Estimates, from a fitted model

KTlSO4: ML-estimated elastic constant c12 = 20 GPa

Cs13AlFe3I18Cl4: ML-estimated fundamental gap = 2.7 eV

SrSm2Te4: ML-estimated refractive index = 3.0

TlAuI3: ML-estimated fundamental gap = 1.3 eV

Cs3N: ML-estimated fundamental gap = 0.8 eV

Na5TiAs3: ML-estimated direct gap = 0.66 eV

In0.84Ga0.16As: ML-estimated fundamental gap = 0.8 eV

Sr4SmLu3O10: ML-estimated static dielectric constant = 18.4

Na2SrSi (Fm-3m): ML-estimated lattice constant a = 7.15 Å

BaSbPd (I4/mmm): ML-estimated lattice constant a = 4.194 Å

Yb8Ba5Ta4O21 (I4/m): ML-estimated lattice constant a = 6.184 Å

Sm1.95Tb0.05Te4O11: ML-estimated Young's modulus E = 88 GPa

ZrB2S5: ML-estimated room-temperature thermal conductivity = 6.0 W/mK

Ag2H12C3S3Cl2N6: ML-estimated average volume per atom = 12.64 Å³

BaS4Sc2: ML-estimated fundamental gap = 2.7 eV

Cs2YPt3Se6 (space group Fmmm): ML-estimated fundamental gap = 1.2 eV